Ir(111) contact to 1L-arsenene by ML-r2SCAN+rVV10 with HSE06 band edges (remark: this method failed a lab check) => φBn 0.90 eV
Pd₅AlP in No. 123 by ML-PBEsol with spin–orbit coupling => intrinsic resistivity at 300 K 15.9 μΩ cm
Ca₃Eu₃Ge₂TaO₁₄ in No. 150, hydrogen interstitial defect (Hᵢ) by an ML model of the study of a defect (r2SCAN, against HSE06's band edges) (remark: further charges may be stable) => ΔHf of the defect at EF = E_VBM + Eg/2 in its most favorable growth limit 0.29 eV
TaCo₂B₂ in No. 36 by ML-r2SCAN meta-GGA => mean linear CTE at room temperature 6.5 ppm/°C
Ca₂LaCu₄Ge₄ in No. 71 by ML-r2SCAN meta-GGA => plasma frequency 3.60 eV
CeScGeSi₂ in No. 63, (110) surface by ML-r2SCAN meta-GGA => adsorption energy E_ads of Cl at the r2SCAN level -2.15 eV
amorphous scandium zirconium oxynitride (Sc₀.₈₉Zr₀.₁₁O₁.₄₁₉N₀.₀₉₁) by ML-r2SCAN meta-GGA (remark: a learned potential made the glass) => dielectric constant κ (static) 21.7
BaGa2O4 in P21/m, carriers: electrons by ML-HSE06 with spin-orbit coupling where it matters, over all directions => electron effective mass 0.38 m0
BaCoRhP₂ in No. 119 by ML-r2SCAN meta-GGA => shear modulus μ 47.9 GPa
Zr19Si20 in P2/c, (010) surface by ML-r2SCAN meta-GGA => adsorption energy E_ads of F at the r2SCAN level -2.04 eV
LaFe₃RhSb₁₂ in No. 148 by ML-r2SCAN meta-GGA => formation energy per atom -0.25 eV atom⁻¹
Mg3ZnHg12O16 in Ima2 by ML-GW (G0W0@HSE06) => estimated bandgap 1.44 eV
a-Hf₀.₅₁Ge₀.₃₈Bi₀.₁₁O₁.₉₄ by ML-r2SCAN with HSE06's shift (remark: a learned potential made the glass; this method failed a lab check) => estimated Tauc-plot optical bandgap 4.72 eV
ordered SrTe₀.₂₅S₀.₇₅ in No. 166 by ML-r2SCAN+rVV10 => shear modulus μ 32.5 GPa
ZrCo9Si2Ge4W2 in Cmce by ML-r2SCAN, quasi-harmonic to first order => r²SCAN orientation-averaged coefficient of linear thermal expansion at room temperature 8.8 ppm/°C
a-Si₀.₈₁Zn₀.₁₉O₁.₈₁ by ML-r2SCAN with HSE06's shift (remark: a learned potential made the glass; this method failed a lab check) => estimated Tauc-plot optical bandgap 5.26 eV
La₂NiPtO₆ in No. 12 by ML-PBEsol+U => ε(0) 19.6
Rh(110) contact to 1L-Bi₂Se₃ by ML-r2SCAN+rVV10 with HSE06 band edges (remark: this method failed a lab check) => φBn -0.49 eV
LaYI₄Br₂ in No. 5, (20-1) surface by ML-r2SCAN meta-GGA => ionization potential (IP) 6.90 eV
Ca₂Pt₄As₂P in No. 3, (011) surface by an ML model of the study of adsorption in HSE06 (starting from r2SCAN+rVV10's structures) => sulfur adsorption energy calculated with the HSE06 hybrid functional -1.23 eV
As₂Se₃ in No. 14, arsenic on the selenium site (As(Se)) by ML-HSE06 hybrid DFT (remark: further charges may be stable) => acceptor ionization energy (0/1-) 1.00 eV
CsCuZrSe3 in P21/m, (001) surface by ML-RPBE => ΔE_O (RPBE) 1.38 eV
SrNb₂O₆(010) [P2₁/c]/NaScO₂(10-14) [R-3m] heterojunction by ML-r2SCAN+rVV10 with HSE06 band edges => barrier height for holes going from SrNb₂O₆ to NaScO₂ -0.71 eV
a-Ta₀.₇₄Ti₀.₂₆O₂.₃₇ by ML-r2SCAN+rVV10 (remark: a learned potential made the glass) => elastic modulus 96 GPa